formula, space group, system, method, remark, result
(1-11) AcBCaO6Si surface, "P-1, #2", from the bulk band edges, ML-HSE06, -, VBM depth below vacuum 7.30 eV
"La3In/Si (100) Schottky contact, with As segregation", -, -, ML-r2SCAN, -, interfacial energy -1.18 J/m²
monoclinic MgV2O6 (001) grown on orthorhombic GeAsSe (001), -, -, ML-r2SCAN+rVV10, this method failed a lab check, ideal work of separation (W_sep) 0.29 J/m²
Ir (111) on LiF (110) (rock salt type), -, -, ML-r2SCAN+rVV10 with HSE06 band edges, -, Schottky barrier height for electrons 6.54 eV